Estimates for ideal, clean interfaces

tetragonal Nb4O5(201)/trigonal HfSe2(0001) stack
functional: surrogate r²SCAN+rVV10
remark: this method failed a lab check: work of separation
work of separation: 0.65 J m⁻²

cubic Ge(100)/rhombohedral CuInO2(01-12) stack
functional: surrogate r²SCAN+rVV10
work of separation: 1.15 J m⁻²